Ca0.8Zn0.2S displays an ML-estimated band-gap energy of 4.06 eV.
Zn4As1.98Cr0.02O9 displays an ML-estimated band-gap energy of 4.20 eV.
Sr2MgGe2S7 displays an ML-estimated band-gap energy of 3.08 eV.
Ag0.2Li1.8In2GeSe6 displays an ML-estimated band-gap energy of 2.13 eV.
ZnO2(SeN)2 displays an ML-estimated band-gap energy of 2.08 eV.
GdMn0.9Co0.1O3 displays an ML-estimated band-gap energy of 1.06 eV.
Ca4InCrO8 displays an ML-estimated band-gap energy of 1.79 eV.
AgH8V6IN2 displays an ML-estimated band-gap energy of 0.94 eV.